These calculated values have been blurred a little, so none is exact

compound; symmetry; system; functional; remark; result
monoclinic hafnium oxide; P2₁/c; Sr incorporated on the Hf sublattice next to a H interstitial defect (Sr_Hf–Hᵢ); approximate HSE06; "the host may rearrange around Sr_Hf–H_i(+2); a lower state of Sr_Hf–H_i(+2) may be missing; the host may rearrange around Sr_Hf–H_i(+1)"; (+2/+1) thermodynamic transition level above the valence band edge 0.22 eV
w-aluminum nitride; -; C incorporated on the N sublattice next to Ca incorporated on the Al sublattice (C_N–Ca_Al); approximate HSE06; -; association energy (n-type limit, E_F = E_c, positive if bound) -1.03 eV
diamond cubic Si; Fd-3m; N on Si's site next to Zn on Si's site; approximate HSE06; -; association energy (N_Si[+1] + Zn_Si[-1] -> (N_Si–Zn_Si)[0], positive if bound) 2.04 eV
low quartz (silica); -; Sn incorporated on the Si sublattice next to Sn incorporated on the Si sublattice (Sn_Si–Sn_Si); approximate HSE06; -; association energy (neutral pair from neutral constituents, positive if bound) 0.52 eV
HfZrO4; Pc; Al on Hf's site next to La on Zr's site, an ordered alloy; approximate HSE06; "Al_Hf–La_Zr(0) can rearrange into a lower defect; the host may rearrange around Al_Hf–La_Zr(0); Al_Hf–La_Zr can rearrange into a lower defect"; (0/-2) thermodynamic transition level above the valence band edge 2.01 eV
alpha-gallium nitride; -; Li incorporated on the Ga sublattice next to O incorporated on the N sublattice (Li_Ga–O_N); approximate HSE06; -; association energy (Li_Ga[0] + O_N[+1] -> (Li_Ga–O_N)[+1], positive if bound) 0.72 eV
alpha-alumina; -; Ga incorporated on the Al sublattice next to Hf incorporated on the Al sublattice (Ga_Al–Hf_Al); approximate HSE06; -; association energy (p-type limit, E_F = E_v, positive if bound) -0.03 eV
beta-gallium oxide; -; Ca incorporated on the Ga sublattice next to a Li interstitial defect (Ca_Ga–Liᵢ); approximate HSE06; -; association energy (E_F = E_v + E_g/2, positive if bound) 0.6 eV
cubic yttrium oxide; -; Hf incorporated on the Y sublattice next to a vacancy on the Y sublattice (Hf_Y–V_Y); approximate HSE06; "the host may rearrange around Hf_Y–v_Y(+2); the host may rearrange around v_Y(+1)"; association energy (Hf_Y[+1] + V_Y[+1] -> (Hf_Y–V_Y)[+2], positive if bound) 0.22 eV
hexagonal La2O3; P-3m1; vacancy of La next to a vacancy of O; approximate HSE06; "the host may rearrange around v_La–v_O(+2); a lower state of v_La–v_O(+2) may be missing; the host may rearrange around v_La(0)"; association energy (V_La[0] + V_O[+2] -> (V_La–V_O)[+2], positive if bound) 0.56 eV
ZB gallium arsenide; -; Zn incorporated on the Ga sublattice next to a Li interstitial defect (Zn_Ga–Liᵢ); approximate HSE06; -; association energy (Zn_Ga[-1] + Liᵢ[+1] -> (Zn_Ga–Liᵢ)[0], positive if bound) 0 eV
monoclinic ZrO2; P21/c; Al on Zr's site next to C on O's site; approximate HSE06; -; association energy (E_F = E_v + E_g/2, positive if bound) 3.78 eV